Calculated results with some random noise added

{"formula": "monoclinic HfO2", "case": "W_Hf-H_i pair", "xc": "approximate HSE06", "binding energy evaluated at the host's own trapped hole's level [eV]": -0.26}
{"formula": "GaP", "sg": "F-43m", "case": "Br_i, q = -1, zinc-blende", "xc": "approximate r2SCAN", "remark": "The lowest form's or the saddle's largest moves, in the smaller cell and then in HSE06, add up to over 0.8 Å, so HSE06's value is less sure", "migration barrier (in all three dimensions) [eV]": 1.1}
{"formula": "cubic AlAs", "case": "single Be atom replacing Al immediately neighbouring an empty As lattice site", "xc": "approximate HSE06", "association energy for Be_Al(-1) + v_As(0) → Be_Al–v_As(-1) [eV]": 0.56}
{"formula": "α-quartz SiO2", "sg": "P3221", "case": "nearest-neighbor pair of an extra, interstitial Li atom and N at an O site", "xc": "approximate HSE06", "remark": "the host may rearrange around N_O–Li_i(-2); some electrons of N_O–Li_i(-2) may be the host's own; the host may rearrange around Li_i(-1)", "stabilization energy of the pair in N_O(-1) + Li_i(-1) → N_O–Li_i(-2) [eV]": -0.32}
{"formula": "3C-SiC", "sg": "F-43m", "case": "complex of Al replacing a Si atom and an Al_Si substitution", "xc": "approximate HSE06", "location of ε(0/-1) above the valence band edge [eV]": 0.16}
{"formula": "wurtzite AlN", "sg": "P63mc", "case": "first-neighbour pair formed by B at a site normally held by Al and a single Al vacancy", "xc": "approximate HSE06", "remark": "B_Al–v_Al can rearrange into a lower defect; v_Al can rearrange into a lower defect", "reaction energy gain for B_Al(0) + v_Al(0) → B_Al–v_Al(0) [eV]": 0.44}
{"formula": "cubic Y2O3", "case": "1NN complex of substitutional N on the O site with Si on the Y sublattice", "xc": "approximate HSE06", "(+3/+2) level measured from the valence band maximum [eV]": 1.55}
{"formula": "θ-Al2O3", "sg": "C2/m", "case": "Mg at a site normally held by Al paired with Ga occupying one Al site at nearest-neighbour distance", "xc": "approximate HSE06", "transition level for 0/-1 relative to the VBM [eV]": -0.34}
{"formula": "In0.5Ga0.5As, with In and Ga in alternate (001) planes (the real alloy is mostly random)", "case": "Ga vacancy as a nearest neighbour of a vacancy on the As sublattice", "xc": "approximate HSE06", "remark": "v_Ga can rearrange into a lower defect", "binding energy (positive if they attract) (Fermi level at mid-gap) [eV]": 1.76}
{"formula": "TiO2", "sg": "P42/mnm", "case": "Na migration by the interstitial mechanism, rutile, charge +1", "xc": "approximate r2SCAN", "migration barrier (along [0 0 1]) [eV]": 0.05}
{"formula": "orthorhombic Si2N2O", "case": "Al in place of one Si atom paired with a H atom at an interstitial site", "xc": "approximate HSE06", "binding energy (positive if they attract) (between neutral defects) [eV]": 5.05}
{"formula": "m-ZrO2", "case": "Cl_O-Si_Zr pair", "xc": "approximate HSE06", "binding energy, neutral complex from neutral partners [eV]": 1.41}
{"formula": "wurtzite GaN", "case": "boron atom occupying a gallium site paired with manganese at a gallium site", "xc": "approximate HSE06", "binding energy (attraction positive) for B_Ga(0) + Mn_Ga(+1) → B_Ga–Mn_Ga(+1) [eV]": -0.04}
{"formula": "molybdenite (MoS2)", "sg": "P63/mmc", "case": "N replacing a S atom paired with Nb replacing a Mo atom", "xc": "approximate HSE06", "binding energy at E_F = the conduction band's bottom [eV]": -0.49}
{"formula": "diamond cubic Si", "sg": "Fd-3m", "case": "N on Si's site next to S on Si's site", "xc": "approximate HSE06", "energy lowering upon pairing, N_Si(0) + S_Si(0) → N_Si–S_Si(0) [eV]": 2.2}
{"formula": "zinc-blende GaAs", "sg": "F-43m", "case": "nearest-neighbour configuration of substitutional N on the As site and Te at a site normally held by As", "xc": "approximate HSE06", "remark": "the host may rearrange around N_As–Te_As(-1); at or just beyond a band edge in HSE06", "position of the +1/-1 level above the VBM [eV]": 1.07}
{"formula": "bcc Nb", "case": "Ti_Nb + V_Nb complex", "xc": "approximate r2SCAN", "kinetic barrier to long-range diffusion (in all three dimensions) [eV]": 0.15}
{"formula": "cubic Sc2O3", "sg": "Ia-3", "case": "Zr-on-Sc substitution and a single O vacancy side by side", "xc": "approximate HSE06", "pair binding energy for a Fermi level at the host's own trapped hole's level [eV]": -1.08}
{"formula": "bixbyite In2O3", "case": "complex of a Si_In substitution and Ti replacing an In atom", "xc": "approximate HSE06", "binding energy associated with Si_In(+1) + Ti_In(+1) + h⁺ → Si_In–Ti_In(+3) [eV]": 0.4}
{"formula": "Ag", "case": "substitutional Cr on the Ag sublattice diffusing with a Ag vacancy, fcc", "xc": "approximate r2SCAN", "migration barrier (in all three dimensions) [eV]": 0.42}
{"formula": "zinc-blende InP", "sg": "F-43m", "case": "Be on In's site next to Mg on In's site", "xc": "approximate HSE06", "binding energy when E_F lies at mid-gap [eV]": -0.52}
{"formula": "c-BN", "case": "C on N's site", "xc": "approximate HSE06", "E(0/-1) − E_VBM [eV]": 0.6}
{"formula": "α-quartz GeO2", "case": "N at a site normally held by O immediately neighbouring a vacancy on the O sublattice", "xc": "approximate HSE06", "remark": "N_O–v_O(0) has rearranged away from the named sites", "binding energy (positive if they attract) (N_O(0) + v_O(0) → N_O–v_O(0)) [eV]": 1.32}
{"formula": "diamond", "case": "Al at a site normally held by C adjacent to Ge occupying one C site", "xc": "approximate HSE06", "binding energy with pair and constituents neutral [eV]": -0.7}
{"formula": "A-La2O3", "case": "one F atom in place of a host O atom next to Ge substituting for La", "xc": "approximate HSE06", "remark": "the host may rearrange around F_O–Ge_La(-2)", "transition level for 0/-2 relative to the VBM [eV]": 4.27}
{"formula": "ZrSiO4", "sg": "I41/amd", "case": "S migration by the interstitial mechanism, zircon-type, charge -2", "xc": "approximate HSE06", "remark": "In r2SCAN a form with the displaced host atom further from the guest, or the host further rearranged, lies up to 0.7 eV below the lowest compact form", "migration barrier (along [0 0 1]) [eV]": 0.45}
{"formula": "NiSi", "case": "N interstitial, orthorhombic", "xc": "approximate r2SCAN", "activation energy for migration (along [1 0 0]) [eV]": 0.67}
{"formula": "cubic BAs", "sg": "F-43m", "case": "As_B-H_i complex", "xc": "approximate HSE06", "binding energy when E_F lies at mid-gap [eV]": 1.62}
{"formula": "β-Ga2O3", "case": "Al_Ga-Cl_O pair", "xc": "approximate HSE06", "binding energy (positive if they attract) (Al_Ga(0) + Cl_O(+1) → Al_Ga–Cl_O(+1)) [eV]": 0.06}
{"formula": "zinc-blende ZnS", "sg": "F-43m", "case": "Ag on Zn's site next to interstitial H", "xc": "approximate HSE06", "binding energy of the complex formed via Ag_Zn(-1) + H_i(-1) → Ag_Zn–H_i(-2) [eV]": -0.54}
{"formula": "beta-Si3N4", "case": "Al at a Si site next to substitutional C on the N sublattice", "xc": "approximate HSE06", "location of ε(-1/-2) above the valence band edge [eV]": 2.72}
{"formula": "diamond-cubic Ge", "case": "nearest-neighbor pair of an extra, interstitial hydrogen atom and a F_i interstitial", "xc": "approximate HSE06", "binding energy for E_F pinned at the valence band's top [eV]": 0.73}